# Values estimated by a neural network (not first-principles results)

[ML-r2SCAN] crystalline Ti₃TaN₄–a-HfO₂ interface, with 4.5 O/nm² at the interface (remark: a learned potential made the glass): work of separation with slabs frozen at the interface geometry = 4.66 J m-2
[ML-r2SCAN] YSr₃H₉ (No. 156): ε_elec from r2SCAN = 4.17